Surrogate-model predictions

We ran estimated r2SCAN+rVV10 on cubic LaAlO3(100) on top of orthorhombic Gd3NbO7(010) and found that its work of separation is 1.68 J/m². We ran estimated r2SCAN+rVV10 on orthorhombic Ir3Si4(100) on top of D022 NbGa3(001) and found that its work of separation is 3.02 J/m². We ran estimated r2SCAN+rVV10 on cubic CaS(100) on top of rhombohedral TlErS2(0001) and found that its work of separation is 0.22 J/m². When bcc Ra(110) on top of β-NaN3(11-20) is calculated with estimated r2SCAN+rVV10 (remark: this method failed a lab check: work of separation), the work of separation is 0.53 J/m². We ran estimated r2SCAN+rVV10 on SnO(001) with a TiAl(101) overlayer (remark: this method failed a lab check: a work of adhesion's change between two substrates) and found that its work of separation is 1.04 J/m². When Pm-3n V3Sb(100) on Fd-3m LuIr2(100) is calculated with estimated r2SCAN+rVV10, the work of separation is 4.27 J/m². When I41/amd WB(001) on Fd-3m LiGa(111) is calculated with estimated r2SCAN+rVV10, the work of separation is 1.69 J/m². When tetragonal AlInP2(100) [zincblende (110)] on top of orthorhombic HfGeTe4(010) is calculated with estimated r2SCAN+rVV10, the work of separation is 0.37 J/m².